# Machine-learning estimates for known or invented materials

Q: What does an ML model of a dielectric-dependent hybrid+SOC give for LaAl0.75Lu0.25O3/BiAlO3 on CaHfO3(001) (remark: this method failed a lab check)?
A: The valence band offset ΔEv (positive if lower in BiAlO₃) is -0.4 eV.

Q: What does ML-r²SCAN+rVV10 with HSE06 band edges give for CaMg₂As₂ (0001) with an InAs (111)A overlayer?
A: The valence band offset ΔEv (positive if lower in CaMg₂As₂) is 0.3 eV.

Task: estimate the ML model of the study of adsorption in HSE06+D4 (starting from r²SCAN's structures) result for the (101) surface plane of InAlP₂ (I2₁2₁2₁, No. 24).
Answer: HSE06-D4 Ead of H -0.1 eV

Task: estimate the ML-r²SCAN+rVV10 result for AgAlSiTe₄ (I4̄, No. 82) (remark: without LO-TO splitting).
Answer: maximum zone-center phonon frequency (no LO-TO splitting) 373 cm-1

Task: estimate the ML-r2SCAN meta-GGA result for C2Pd5Si (Pbam).
Answer: predicted energy gap 0.0 eV

Task: estimate the ML-r²SCAN+rVV10 result for the (010) surface plane of ZnGePb₂Cl₂F₆ (P1̄, No. 2).
Answer: ionization potential (IP) 6.9 eV

Task: estimate the ML-r2SCAN meta-GGA result for the Be₃Au/ZrO₂ interface (remark: a learned potential made the glass).
Answer: work of adhesion Wad for rigid separation 3.2 J m-2

Task: estimate the ML-r2SCAN meta-GGA result for Sc₂MoO₆ (P2/c, No. 13).
Answer: CBM effective mass 4 m0